Predictions of a model fitted to DFT for materials that may not exist (not calculations).

According to ML-PBEsol, Rb3Ag5Se5 (space group C2221) has a shear modulus of 9.7 GPa.
According to ML-DD-RSH-CAM, the Li_Mg defect in schafarzikite-type MgSb2O4 (remark: further charges may be stable) has a transition level above valence band (0/-1) of 1.10 eV.
At the ML-r2SCAN+rVV10 level, a neutral P vacancy in SrCuGaP2 (space group P21/c) (P-rich) shows a formation energy of 2.80 eV.
According to ML-r2SCAN+rVV10, amorphous Cr67H33 at 2.023 g/cm³ (remark: a learned potential made the glass) has a Young's modulus of 137 GPa.
According to ML-r2SCAN+rVV10 with HSE06 band edges, the cubic perovskite-structured KTaO3 (110)/Rh (111) interface has an electron barrier of 0.07 eV.
According to ML-r²SCAN, Pd6Ag5Zn (space group Immm) has a shear modulus of 42.4 GPa.
At the ML-r2SCAN+rVV10 level, glassy HfAlBaBOx (Hf:Al:Ba:B = 33:28:26:13) (remark: a learned potential made the glass) shows a density of 5.74 g/cm³.
According to ML-HSE06, TiVCo2Ge2 (space group No. 6) has a predicted band gap of 0.55 eV.
According to ML-r²SCAN, Ir2MgGa(100) (space group No. 63) has a work function of 4.50 eV.
According to ML-r2SCAN+rVV10, the orthorhombic perovskite-structured NaTaO3 (010)/Pb (001) interface (remark: this method failed a lab check) has a work of separation of 0.33 J/m².
At the ML-r²SCAN level, Sr3IrO7 (space group No. 63) shows a formation energy of -2.04 eV/atom.
According to ML-r2SCAN+rVV10 with HSE06 band edges, Li2O (111) on top of MgGa2O4 (111) [Fd-3m] has a valence offset (film less substrate) of 0.80 eV.
According to ML-HSE06, C5H7O2Tl (space group No. 45) has a predicted band gap of 4.37 eV.
At the ML-r2SCAN+U and HSE06 level, In2TiF8 (space group No. 2) shows a static dielectric constant of 13.8.
According to ML-HSE06, the (100) surface of GaP4 (space group P-1) (from the bulk band edges) has an ionization energy of 5.00 eV.
At the ML-r²SCAN level, glassy Ge–Si–Te–Se (5 at.% Ge, 5 at.% Si, 80 at.% Te and 10 at.% Se) (remark: a learned potential made the glass) shows a static dielectric constant of 28.1.